According to ML-PBE0, KSi2O4(OH) (space group C2/m) has an electronic permittivity of 2.15.

According to an ML model of a dielectric-dependent hybrid + spin-orbit coupling, the Na0.5K0.5TaO3/PbZrO3 heterojunction grown on BiScO3(001) (remark: this method failed a lab check) has an electron barrier from the first layer into the second of 0.46 eV.

At the ML-r²SCAN with HSE06's shift level, Al/Sr-doped SiO2 glass (15 cation % Al and 5 cation % Sr) (remark: a learned potential made the glass; this method failed a lab check) shows a predicted Tauc gap of 7.03 eV.

At the ML-r2SCAN level, the Y2Fe2Si2C(001) surface (space group C2/m, No. 12) shows a work function of 3.18 eV.

At the ML-r²SCAN+D4 level, Ca4SiAs (space group P4/mmm, No. 123) shows a formation energy of -0.81 eV/atom.

According to ML-r²SCAN+rVV10, CuAu(101) on Sr-ended SrZrO3(101) (orthorhombic perovskite structure) (remark: this method failed a lab check) has a work of separation of 0.97 J/m².

According to ML-r2SCAN, a neutral V_H center in Al(H2PO4)3 (space group R3c, No. 161) (H-rich) has a formation energy of 3.29 eV.

According to ML-r2SCAN, a neutral V_O center in AlZnPO (space group R-3m, No. 166) (O-rich) has a formation energy of 5.64 eV.

According to ML-r²SCAN+rVV10, (Ti0.62Ge0.38)O2 glass (remark: a learned potential made the glass) has a Young's modulus of 88 GPa.

At the ML-r²SCAN+rVV10 with HSE06 band edges level, La3TaO7(001) on an AlAs(110) substrate shows a valence offset (film less substrate) of -2.90 eV.

At the ML-r²SCAN+rVV10 with HSE06 band edges level, KBr(100) on an AlInN2(100) [wurtzite (11-20)] substrate shows a valence offset (film less substrate) of -2.21 eV.

According to ML-r²SCAN with HSE06's shift, tin-gallium-tellurium-sulfur glass (7 at.% Sn, 6 at.% Ga, 51 at.% Te and 36 at.% S) (remark: a learned potential made the glass; this method failed a lab check) has a predicted Tauc gap of 0.59 eV.

According to ML-r²SCAN with HSE06 band edges, the NbB/Ge(111) interface (remark: this method failed a lab check) has an electron barrier of 0.59 eV.

According to ML-r²SCAN with HSE06 band edges, an Al_Ge center in ordered Ge0.3125Si0.6875 (space group Cm, No. 8) (remark: further charges may be stable) has a transition level above valence band (0/-1) of 0.02 eV.

According to ML-r²SCAN+rVV10, Cs4Th2Se7 (space group P21/m, No. 11) has a bulk modulus of 24.1 GPa.

According to ML-r2SCAN, amorphous SiO2/HfO2 with an oxide layer of 75% Ag and 25% Al (remark: a learned potential made the glass; this method failed a lab check; the HfO2 is largely crystalline) has a threshold shift of -0.799 V.